Compound	Method	Remark	Result
a-Si0.93Mg0.07O1.93	ML-HSE06	a learned potential made the glass	estimated gap with tail states 6.00 eV
a-La0.54Si0.28Y0.18OxNy (N/(N+O) = 0.4)	ML-HSE06	a learned potential made the glass	estimated gap with tail states 3.54 eV
amorphous Ge18Te82	ML-HSE06	a learned potential made the glass	estimated gap without tail states 1.23 eV
a-Ga0.84Ti0.16OxNy (N/(N+O) = 0.37)	ML-HSE06	a learned potential made the glass	estimated gap with tail states 3.18 eV
amorphous Ge19Si8Ga73	ML-HSE06	a learned potential made the glass	estimated gap without tail states 1.87 eV
amorphous Si73Ta27 oxynitride with 30% N	ML-HSE06	a learned potential made the glass	estimated gap with tail states 3.35 eV
a-Si0.48Sr0.36Y0.16OxNy (N/(N+O) = 0.33)	ML-r2SCAN	a learned potential made the glass	estimated gap with tail states 3.04 eV
a-Ga34S32Sb12Sn22	ML-r2SCAN+D3	a learned potential made the glass	estimated gap without tail states 1.44 eV
amorphous Al40As31La29 oxynitride with 20% N	ML-r2SCAN	a learned potential made the glass	estimated gap with tail states 3.07 eV
amorphous Ge38As8S54	ML-r2SCAN+D3	a learned potential made the glass	estimated gap without tail states 1.89 eV
amorphous La72Se28 oxynitride with 19% N	ML-HSE06	a learned potential made the glass	estimated gap with tail states 3.69 eV
amorphous Te9As20Se71	ML-HSE06	a learned potential made the glass	estimated gap without tail states 1.97 eV
amorphous Si58Y35Sc7 oxynitride with 30% N	ML-r2SCAN	a learned potential made the glass	estimated gap with tail states 3.53 eV
a-S31Sb11Si8Te50	ML-r2SCAN+D3	a learned potential made the glass	estimated gap without tail states 1.16 eV
amorphous Si36Y32Al32 oxide	ML-HSE06	a learned potential made the glass	estimated gap with tail states 5.62 eV
a-As28Ge44Te28	ML-r2SCAN+D3	a learned potential made the glass	estimated gap without tail states 1.07 eV
amorphous Si44Ge10Se38Ga8	ML-r2SCAN+D3	a learned potential made the glass	estimated gap without tail states 1.66 eV
a-Ga19S30Sb51	ML-r2SCAN+D3	a learned potential made the glass	estimated gap without tail states 1.21 eV
amorphous Si75Ta17Al8 oxynitride with 27% N	ML-r2SCAN	a learned potential made the glass	estimated gap with tail states 2.57 eV
amorphous Si76Sc17U7 oxynitride with 19% N	ML-HSE06	a learned potential made the glass	estimated gap with tail states 4.17 eV
a-As10Ge38Se52	ML-r2SCAN+D3	a learned potential made the glass	estimated gap without tail states 1.51 eV
a-Si0.38Al0.33La0.29OxNy (N/(N+O) = 0.34)	ML-r2SCAN	a learned potential made the glass	estimated gap with tail states 3.07 eV
a-Si0.67Y0.2Al0.13OxNy (N/(N+O) = 0.36)	ML-HSE06	a learned potential made the glass	estimated gap with tail states 4.52 eV
a-Si0.62Ta0.26Mg0.12O2.01	ML-r2SCAN	a learned potential made the glass	estimated gap with tail states 3.84 eV
a-Te0.63Y0.37O1.815	ML-r2SCAN	a learned potential made the glass	estimated gap with tail states 2.76 eV
a-As64Sb8Se14Te14	ML-HSE06	a learned potential made the glass	estimated gap without tail states 1.54 eV
a-As32Se55Si13	ML-r2SCAN+D3	a learned potential made the glass	estimated gap without tail states 1.89 eV
amorphous Si67Mg33 oxide	ML-HSE06	a learned potential made the glass	estimated gap with tail states 5.51 eV
a-Ge0.92Al0.08OxNy (N/(N+O) = 0.35)	ML-r2SCAN	a learned potential made the glass	estimated gap with tail states 2.62 eV
amorphous La58Si38Ti4 oxide	ML-HSE06	a learned potential made the glass	estimated gap with tail states 5.34 eV
a-Mg0.59Si0.41OxNy (N/(N+O) = 0.22)	ML-HSE06	a learned potential made the glass	estimated gap with tail states 4.15 eV
amorphous Si93Ta7 oxynitride with 36% N	ML-HSE06	a learned potential made the glass	estimated gap with tail states 3.56 eV